Predictions of a model fitted to DFT for real and hypothetical materials (not first-principles results):

rhombohedral Hf3Nb (R-3c), (10-10) surface by ML-r2SCAN meta-GGA -> electron work function 3.6 eV